Approximate values from a learned model for real and hypothetical materials.

- ScAs2O6 (Cm): ML-hybrid DFT (HSE06) high-frequency dielectric constant 3.08
- InAl3P4 (P-43m), Mg on In's site: an ML model of the study of a defect (r²SCAN, against HSE06's band edges) (remark: further charges may be stable) defect formation energy at mid-gap under the most favorable growth conditions 0.51 eV
- Sr$_{2}$BN$_{2}$F (Pnma), boron-site silicon: ML-hybrid DFT (HSE06) (remark: further charges may be stable) donor level (0/+1) above E$_{v}$ 1.28 eV
- monolayer InSe on Pd(110): ML-r²SCAN+rVV10 with HSE06 band edges (remark: this method failed a lab check) Schottky barrier to the conduction band 0.66 eV